Estimates, from a fitted model

Columns: ML-estimated energy gap [electronvolts]; ML-estimated bulk modulus [GPa]; ML-estimated enthalpy of formation [eV per atom]; ML-estimated static relative permittivity
SnLa2Cs7Br12Cl3 4.0, 13.2, -2.05, 8.1
Ba3NaNb0.98Fe0.02O6 3.1, 84, -2.93, 22.8
Ba0.92Sr0.08ZrO3 4.9, 154, -3.69, 52
Na2Sn0.95Ge0.05O3 4.1, 85, -1.98, 10.1
NbEuS3 0.63, 72, -1.74, 19.1
ReSSe0.75Te0.25 1.2, 87, -0.51, 14.4
RhGaO4 0.9, 217, -1.34, 17.7
KI0.92Cl0.08 [Fm-3m] 6.0, 12.7, -1.73, 5.0